Compound & Space group & Functional & Remark & Result \\
\hline
ScAsAu4 & Pmmm, No. 47 & ML-r²SCAN & - & shear modulus 25 GPa \\
amorphous zinc germanium silicon oxide (Zn0.63Ge0.19Si0.18O1.37) & - & ML-r²SCAN+rVV10 & a learned potential made the glass & density 4.6 g/cm³ \\